{"compound": "BaIr2Zn2", "space_group": "No. 139", "method": "ML-DFT (r2SCAN)", "interband ε_2 at 1.25 eV": 21}
{"compound": "Sr6Si4BiAs7(010) surface", "space_group": "No. 14", "method": "ML-DFT (r2SCAN)", "scalar surface stress ½ Tr f (positive if tensile) [N/m]": 0.4}
{"compound": "Ti2GaCuAgF", "space_group": "No. 157", "method": "ML-DFT (r2SCAN)", "cohesive energy (E_coh) [eV atom⁻¹]": 4.2}
{"compound": "Ba2Sc6ZnSn5Ru2", "space_group": "No. 9", "method": "ML-DFT (r2SCAN)", "LSPR quality factor −ε′/ε″ (λ = 633 nm)": 0.0}
{"compound": "orthorhombic CuSbS2 (001)/trigonal BaMg2As2 (0001) stack", "method": "ML-r2SCAN+rVV10", "shortest interatomic distance across the interface [Å]": 2.4}
{"compound": "AgAu2F6", "space_group": "P21/c", "method": "ML-r2SCAN + SOC", "E_g (r2SCAN+SOC) [eV]": 0.6}
{"compound": "pyrochlore Nd2Ti2O7", "method": "ML-DFT (r2SCAN)", "sub-bandgap reflectance": 0.16}
{"compound": "La8Cu7O19", "space_group": "No. 15", "system": "T = 300 K", "method": "ML-DFT (r2SCAN)", "frequency at 90% cumulative lattice thermal conductivity [cm-1]": 231}
{"compound": "Co2NiTi", "space_group": "No. 123", "method": "ML-DFT (r2SCAN)", "d ln M/d ln V": 1.5}
{"compound": "FeCoMoIr6N", "space_group": "No. 119", "method": "ML-DFT (r2SCAN)", "elastic stiffness C13 [GPa]": 215}
{"compound": "LaCrRuO6", "space_group": "No. 2", "method": "ML-r2SCAN+U", "modulus of elasticity [GPa]": 140}
{"compound": "ScZrTe3", "space_group": "No. 12", "method": "ML-r2SCAN+rVV10", "average interband contribution to Im(ε) in the 800–2500 nm range": 7}